These calculated values have been blurred a little, so none is exact

## ZrSiO4 in I41/amd, N on O's site next to P on Si's site
approximate HSE06 results
complex binding energy for total charge +1: -0.06 eV

## β-Si3N4, titanium on the silicon site paired with a V_N vacancy
approximate HSE06 results
binding energy (positive if they attract) (Ti_Si(0) + v_N(-1) → Ti_Si–v_N(-1)): 2.02 eV

## 4H-silicon carbide, pair made of vanadium incorporated on the Si sublattice and the C self-interstitial
approximate hybrid DFT (HSE06) results
association energy (vanadium_Si^{0} + C_i^{1+} -> (vanadium_Si–C_i)^{1+}, > 0 is attractive): 1.82 eV

## Hf0.5Zr0.5O2 in hafnia's polar orthorhombic form, with Hf and Zr in alternate (001) planes, Ta on Hf's site next to a vacancy of Zr
approximate HSE06 results
remark: Ta_Hf–v_Zr can rearrange into a lower defect; v_Zr can rearrange into a lower defect
binding energy (positive if they attract) (Ta_Hf(+1) + v_Zr(-2) → Ta_Hf–v_Zr(-1)): 0.46 eV

## wurtzite ZnO, Sn replacing a Zn atom beside F on the O site
approximate HSE06 results
equilibrium binding energy at the valence band's top: -1.22 eV

## quartz-type GeO2, 1NN complex of a vacancy on the O sublattice with one N atom in place of a host O atom
approximate HSE06 results
remark: N_O–v_O(+2) has rearranged away from the named sites; a lower state of N_O–v_O(+2) may be missing
complex binding energy, N_O(0) + v_O(+2) → N_O–v_O(+2): 0.6 eV

## α-Al2O3, nearest-neighbour configuration of the Zr-on-Al substitution and the Cl_O substitutional defect
approximate HSE06 results
remark: some electrons of Cl_O–Zr_Al(-3) may be the host's own; the host may rearrange around Cl_O(-1)
complex binding energy, Cl_O(-1) + Zr_Al(-1) + e⁻ → Cl_O–Zr_Al(-3): 1 eV

## polar orthorhombic HfO2, F on the O sublattice adjacent to substitutional Al on the Hf site
approximate HSE06 results
energy gain upon Al_Hf(-1) + F_O(+1) → Al_Hf–F_O(0): 0.76 eV

## wurtzite AlN, complex of Ti on the Al site and Zn in place of one Al atom
approximate HSE06 results
complex binding energy with E_F at mid-gap: 0.54 eV

## In0.5Ga0.5As, with In and Ga in alternate (001) planes (the real alloy is mostly random), nearest-neighbour configuration of substitutional S on the As site and the Zn-on-Ga substitution
approximate HSE06 results
binding energy with pair and constituents neutral: 1.71 eV

## ZB GaAs, Ga on As's site next to interstitial Li
approximate HSE06 results
binding energy associated with Ga_As(-2) + Li_i(+1) → Ga_As–Li_i(-1): 0.55 eV

## rock-salt MgO, N_O-Ti_Mg complex
approximate HSE06 results
association energy for N_O(-1) + Ti_Mg(+2) → N_O–Ti_Mg(+1): 2.58 eV

## h-BN, Be on the B sublattice and C on the B sublattice side by side
approximate HSE06 results
neutral-state association energy: 3.88 eV

## diamond cubic Si in Fd-3m, In_Si-N_Si complex
approximate HSE06 results
binding energy (positive if they attract) (In_Si(-1) + N_Si(+1) → In_Si–N_Si(0)): 2.14 eV

## SiGe, ordered as zinc blende (the real alloy is random), P_Si substitutional defect in the first coordination shell of B on the Ge sublattice
approximate HSE06 results
remark: P_Si(+1) can rearrange into a lower defect
binding energy with the Fermi level at the conduction band's bottom: 0.11 eV